Estimates, from a fitted model

Columns: ML-estimated band gap [eV]; ML-estimated formation enthalpy [eV/atom]; ML-estimated bulk modulus B [GPa]; ML-estimated linear thermal expansion coefficient [10⁻⁶/K]
K0.8Co0.16Fe1.44O2 1.55, -1.62, 70, 16
Li2TeBr4I2 1.86, -0.90, 15.5, 35
SrHgGeTe4 (Ama2, No. 40) 1.09, -0.63, 27.0, 17
KTi1.8Ir0.2BiO6 2.78, -2.50, 92, 8
Os0.3Ru0.7Se2 0.91, -0.55, 159, 8
Ta0.15P0.85SiSe 1.54, -0.50, 25.3, 11
BaAsCuS3 2.09, -1.02, 37.0, 15
Ge0.1Ti0.9O3 2.93, -2.39, 66, 12
Tl2ZnSnS4 1.88, -0.57, 27.7, 12
Cs3Ba3MgZn2F15 8.03, -3.47, 41.1, 23
Li3.9Fe1.1TeO6 2.50, -1.93, 106, 16
Sn2As2S6 1.88, -0.36, 22.2, 17
NaS3F3O16 4.36, -0.75, 11.4, 35
K4Ga6Ag2GeSe14 2.08, -0.85, 27.7, 18
In2CuSe4 0.98, -0.55, 38.0, 9
Sr4Bi3W2S8Cl13 2.10, -1.44, 28.6, 19